Formula	Space group	Case	Theory	Remark	Result
Sr2CaSiO5	P4/ncc, tetragonal	Si vacancy (V_Si)	ML-hybrid DFT (HSE06)	further charges may be stable	trap level E_t − E_v (+/0) 1.17 eV
KLu3Cr2O8(OH)6	R-3m, rhombohedral	-	ML-DFT (r2SCAN)	-	optical dielectric constant 3.27
In2WN4	Pmma	-	ML-DFT (r2SCAN)	-	r2SCAN high-frequency relative permittivity 6.80
cubic SrTl(110)/monoclinic SrBi2O4(100) interface	-	-	ML-r²SCAN+rVV10 with HSE06 band edges	this method failed a lab check	electron injection barrier 0.36 eV
amorphous Ge41Se48S11	-	-	ML-r²SCAN+rVV10	a learned potential made the glass	formation energy relative to the pure elements -0.18 eV/atom
V3Pt/AlGaN2(000-1)	-	-	ML-r²SCAN with HSE06 band edges	this method failed a lab check	electron injection barrier 1.97 eV
CaAgZn intermetallic	Ima2, orthorhombic	-	ML-DFT (r2SCAN)	-	compression modulus 54 GPa
C15H14BrNO	P-1	-	ML-hybrid DFT (HSE06)	-	estimated energy band gap 3.84 eV
MgTc2SnP8	P-1	-	ML-hybrid DFT (HSE06)	-	optical dielectric constant 15.5
Ni	P63/mmc, hexagonal	Ni_i migration, path: the easiest	ML-r²SCAN on a learned potential's paths	-	migration energy barrier 0.17 eV
MgCN2	Pna21, orthorhombic	N vacancy (V_N)	ML-DD-RSH-CAM	further charges may be stable	trap level E_t − E_v (0/-) 5.61 eV
alpha-LaB3O6	-	Si replacing B (Si_B), at the allowed chemical potentials that minimize its formation energy	ML-r²SCAN with HSE06 band edges	further charges may be stable	defect formation energy at mid-gap 1.19 eV